At the ML-r²SCAN level, CuIr3Ni3Pt in P-1, No. 2 shows an E_coh (SOC) of 5.2 eV atom⁻¹.
At the ML-r²SCAN level, Mg3Ni3Zn in Cmmm, No. 65 shows an E_coh (SOC) of 3.0 eV atom⁻¹.
At the ML-r²SCAN level, Rh4Si3Sr in P4/mmm, No. 123 shows an E_coh (SOC) of 5.4 eV atom⁻¹.
According to ML-r²SCAN, GeMg6Pb2 in Immm, No. 71 has an E_coh (SOC) of 2.2 eV atom⁻¹.
According to ML-r²SCAN, CaIn7Mg2Pd23Sr7 in Amm2, No. 38 has an E_coh (SOC) of 3.9 eV atom⁻¹.
According to ML-r²SCAN, Ge4Rh2Ru in C2/m, No. 12 has an E_coh (SOC) of 4.9 eV atom⁻¹.
According to ML-r²SCAN, AgAu2La in Pmmn, No. 59 has an E_coh (SOC) of 4.1 eV atom⁻¹.
At the ML-r²SCAN level, In4Ir4La3 in I-43m, No. 217 shows an E_coh (SOC) of 4.8 eV atom⁻¹.
According to ML-r²SCAN, Hf15O32Tc in P1, No. 1 has an E_coh (SOC) of 7.5 eV atom⁻¹.
At the ML-r²SCAN level, Mn3Pt5 in Cmmm shows an E_coh (SOC) of 5.1 eV atom⁻¹.
According to ML-r²SCAN, AsGa2Rh5Y2 in P4/mbm, No. 127 has an E_coh (SOC) of 5.2 eV atom⁻¹.
At the ML-r²SCAN level, Al4Pt2Sc in Pnma, No. 62 shows an E_coh (SOC) of 5.1 eV atom⁻¹.
At the ML-r²SCAN level, Ag3F6Hg in R3, No. 146 shows an E_coh (SOC) of 2.7 eV atom⁻¹.
At the ML-r²SCAN level, CrMo2Pd8 in C2/m, No. 12 shows an E_coh (SOC) of 4.5 eV atom⁻¹.
At the ML-r2SCAN+rVV10 level, Sb5Te8 in Pmmm, No. 47 shows an E_coh (SOC) of 2.4 eV atom⁻¹.
According to ML-r²SCAN, IrLuO6Sr2 in Fm-3m, No. 225 has an E_coh (SOC) of 5.8 eV atom⁻¹.
According to ML-r²SCAN, Sr2Au3V2 in C2/m has an E_coh (SOC) of 3.8 eV atom⁻¹.
According to ML-r²SCAN, La3NiPd2Rh6 in R-3m, No. 166 has an E_coh (SOC) of 5.2 eV atom⁻¹.
According to ML-r2SCAN+rVV10, Au2Bi4YZr in P4mm, No. 99 has an E_coh (SOC) of 3.7 eV atom⁻¹.
According to ML-r²SCAN, As4AuRh in P2_1/c, No. 14 has an E_coh (SOC) of 3.7 eV atom⁻¹.
At the ML-r²SCAN level, Ba2PtSi in Amm2, No. 38 shows an E_coh (SOC) of 4.2 eV atom⁻¹.
According to ML-r²SCAN, Co2Hf3Ru in P4/mmm, No. 123 has an E_coh (SOC) of 6.2 eV atom⁻¹.
At the ML-r²SCAN level, AgLa6W in P-3, No. 147 shows an E_coh (SOC) of 4.1 eV atom⁻¹.
According to ML-r²SCAN, YbPtAl in Pnma has an E_coh (SOC) of 4.8 eV atom⁻¹.